Estimated by a model fitted to DFT

| Compound | Method | Work of separation [J/m2] |
|---|---|---|
| BaZrN2(001) on cubic GeTe(100) | surrogate r2SCAN+rVV10 | 0.7 |